Surrogate-model predictions

Compound & Space group & System & Functional & Binding energy (positive if they attract) (between neutral defects) [eV] \\
\hline
o-HfO2 & Pca21 & single Ta atom replacing Hf immediately neighbouring Nb substituting for Hf & ML-HSE06 & 0.52 \\